Calculated results with some random noise added

HfO2 [Pca21], Ti in place of one Hf atom
functional: approximate HSE06
transition level above valence band (+1/0): 0.37 eV